Surrogate-model predictions

Calculations on a NbTe₂ (101̄)/Sb₂TeSe₂ (0001) stack with estimated r²SCAN+rVV10 (remark: this method failed a lab check: work of separation) yield a work of separation of 0.23 J/m².
With estimated r²SCAN+rVV10, we obtain for a NiSi₂ (111)/CaCd₂As₂ (0001) stack (remark: this method failed a lab check: work of separation) a work of separation of 1.02 J/m².
With estimated r²SCAN+rVV10, we obtain for a LaZn₅ (0001)/Ti₆Ge₅ (110) stack a work of separation of 2.77 J/m².
Calculations on Pm-3m CoAl(110) on P63/mmc Hf(0001) with estimated r²SCAN+rVV10 yield a work of separation of 4.41 J/m².
Calculations on the VSi-terminated V₃Si (001)–Co (0001) interface with estimated r²SCAN+rVV10 (remark: this method has passed no lab check, and failed one on pairs that react) yield a work of separation of 4.69 J/m².
With estimated r²SCAN+rVV10, we obtain for a TaSi₂ (101̄0)/Ru (101̄0) stack a work of separation of 4.78 J/m².
Calculations on a V₃Sn (100)/polar orthorhombic ZrO₂ (110) stack with estimated r²SCAN+rVV10 (remark: this method failed a lab check: work of separation) yield a work of separation of 2.76 J/m².
With estimated r²SCAN+rVV10, we obtain for a Ta (100)/VB (010) stack a work of separation of 4.96 J/m².
With estimated r²SCAN+rVV10, we obtain for a Fe₃Al (100)/Gd₃BiO₃ (100) stack (remark: this method failed a lab check: work of separation) a work of separation of 2.55 J/m².
With estimated r²SCAN+rVV10, we obtain for a RbI (100)/CuSbS₂ (100) stack a work of separation of 0.22 J/m².
Calculations on a GaF₃ (011̄2)/ZnV₂O₆ (001) stack with estimated r²SCAN+rVV10 yield a work of separation of 0.8 J/m².
Calculations on Pm-3m TbMg(100) on F-43m SiC(100) with estimated r²SCAN+rVV10 (remark: this method failed a lab check: work of separation) yield a work of separation of 4.35 J/m².
Calculations on a CaTi₂O₄ (001)/Cu₂GeTe₃ (121) stack with estimated r²SCAN+rVV10 yield a work of separation of 1.34 J/m².
Calculations on Fm-3m Cu(100) on Fd-3m NdPt2(110) with estimated r²SCAN+rVV10 yield a work of separation of 2.93 J/m².
Calculations on a Ni₂In₃ (101̄0)/GdTaO₄ (001) stack with estimated r²SCAN+rVV10 (remark: this method failed a lab check: work of separation) yield a work of separation of 0.84 J/m².
With estimated r²SCAN+rVV10, we obtain for a SmRh (100)/MgMoO₄ (110) stack (remark: this method failed a lab check: work of separation) a work of separation of 1.84 J/m².
Calculations on a V₃Ge (110)/body-centered cubic W (110) stack with estimated r²SCAN+rVV10 yield a work of separation of 5.8 J/m².
With estimated r²SCAN+rVV10, we obtain for a TiAl (101)/FeNi₃ (100) stack a work of separation of 5.27 J/m².
With estimated r²SCAN+rVV10, we obtain for a BeSe (100)/t-ZrO₂ (001) stack a work of separation of 2 J/m².
With estimated r²SCAN+rVV10, we obtain for a TaB₂ (101̄1)/SrBiO₃ (101̄) stack (remark: this method failed a lab check: work of separation) a work of separation of 2.78 J/m².
Calculations on a TiSi (110)/BaSnF₆ (011̄2) stack with estimated r²SCAN+rVV10 (remark: this method failed a lab check: work of separation) yield a work of separation of 0.94 J/m².
Calculations on I4/mmm Pt2Si(112) on P63/mcm Hf5Ge3(10-10) with estimated r²SCAN+rVV10 yield a work of separation of 4.1 J/m².
With estimated r²SCAN+rVV10, we obtain for a hexagonal NbN (101̄0)/Pd (100) stack a work of separation of 2.62 J/m².
With estimated r²SCAN+rVV10, we obtain for the Re-terminated ReB₂ (0001)–Sn (100) interface (remark: this method has passed no lab check, and failed one on pairs that react) a work of separation of 3.11 J/m².